Estimates, from a fitted model

Columns: ML-estimated volume per atom [Å³]; ML-estimated incompressibility [GPa]; ML-estimated thermal conductivity λ [W/(m K)]; ML-estimated formation enthalpy [eV per atom]
Mg19Ag8N7 | 15.19 83 26 -0.50
LiSe4Au | 22.7 31.3 1.5 -0.34
MnTb4S7 (C2/m) | 21.6 75 1.3 -2.1
Rh0.9Ir0.1As2 | 17.06 161 12 -0.50
ZnCo | 12.38 147 44 -0.11
ZnH4C4Cl2O2 | 13.03 12.1 1.7 -0.56
CuRh | 12.83 191 59 0.03
CdC6N5H5O2 | 11.33 14.2 2.0 -0.07
SrK2V2NiO8 | 14.61 61 1.9 -2.4
BaCe2Te4 | 35.4 39.2 0.78 -1.8
KY2Nb3O11 | 13.51 111 1.4 -3.2
Na6NbGeSbO10 | 12.78 67 1.4 -2.2
Cd3CuPtO6 | 12.37 141 2.5 -1.1
RbCrCd4P5 | 23.3 50.0 1.5 -0.29
Eu2CoPd8 (P4/mmm) | 16.91 133 27 -0.45
Cl7H8AuBrN2 | 16.67 11.5 0.79 -0.46
SrAs3Pd5 | 17.63 110 12 -0.65
Ca3Hg3Mo2Se12 | 26.1 35.7 0.68 -0.8
La3BiWO9 | 14.66 112 1.3 -3.0
CrMg3 | 19.72 51 22 0.08
Y2B5F21 | 13.41 26.8 3.4 -3.5
ZnH4C3N2F3 | 9.99 20.8 1.7 -0.8
InBe2B5S11 (Pna21) | 17.19 51 3.8 -0.69
TmMgScO4 | 11.98 153 3.5 -3.7